Wherever a method is named below, the value is a machine-learned estimate of what it would give, not a calculation or measurement. Some random noise has been added.

According to surrogate r2SCAN+rVV10, the interfacial work of separation (both surfaces relaxed, impurity retained by the one that binds it more strongly) for Rh(001) on Ga₂O₃(112̄0) (corundum type) with sulfur at a dose of 9.1e14 cm^-2 trapped beneath the film (remark: this method failed a lab check: a work of adhesion's change between two substrates) equals 0.3 J m-2.
The pair binding energy (energy of the isolated neutral defects minus that of the neutral pair) that surrogate HSE06 hybrid DFT assigns to hydrogen on the S sublattice directly beside gallium substituting for Mo in MoS₂ monolayer is about 1.7 eV.
With exchange and correlation described by surrogate HSE06 hybrid DFT, the defect-pair binding energy (all species neutral, positive for attraction) for the 1NN complex of an empty Se lattice site with one sulfur atom in place of a host Se atom in WSe₂ monolayer is 0.7 eV.
Density functional theory with surrogate HSE06 hybrid DFT puts the pairing energy (energy cost of separating the pair) for neutral pair from neutral constituents for the complex formed by zirconium at an interstitial site and molybdenum at an interstitial site in N2OSi2 (Cmc2_1) at 2.43 eV.
The surrogate r2SCAN meta-GGA result for the interface segregation energy (lowest-energy interface site minus semiconductor bulk site) of zinc on a host lattice site at the junction of PdSi and Si(110) (remark: an idealized interface) is -2.20 eV.
Estimated segregation energy (dopant energy at the best interface site minus that inside the semiconductor) for sulfur occupying one Si site at the junction of PtSn₂ (relaxed from COD 1539835) and Si(001) (remark: an idealized interface) (surrogate r2SCAN meta-GGA): -1.9 eV.
Using surrogate HSE06 hybrid DFT, we find that the binding energy (positive if they attract) (between neutral defects) for Cl incorporated on the O sublattice next to Zn incorporated on the Ga sublattice in beta-Ga₂O₃ is 4.2 eV.
For the Na_{Hf}–Bi_{Hf} pair in monoclinic HfO2, we find the surrogate HSE06 hybrid DFT binding energy (positive if they attract) (between neutral defects) to be 3.6 eV.
Within the surrogate r2SCAN meta-GGA approximation, the segregation energy (energy change on moving the dopant from inside the semiconductor to its most stable interface site) for interstitial gold at the boundary between Si(001) and a film of a-Ga₀.₉Al₀.₁O₁.₅ (remark: an idealized interface; a learned potential made the glass) takes the value -1.08 eV.
Density functional theory with surrogate r2SCAN meta-GGA puts the segregation energy (dopant energy at the best interface site minus that inside the semiconductor) for phosphorus at a site normally held by Si at the interface of Mo on Si(111) (remark: an idealized interface) at -1.26 eV.
Evaluating the interstitial binding energy (relative to the existing neutral cluster and a distant neutral interstitial, positive if bound) for molybdenum at an interstitial site held at a vacancy with one As on neighbouring lattice sites in Ge (germanium) with surrogate HSE06 hybrid DFT gives 3.2 eV.
Result for Na on Si's site next to Sc on Si's site in diamond cubic Si (Fd-3m), surrogate HSE06 hybrid DFT level, Eb for neutral defects (energy released on pairing): about 2.8 eV.
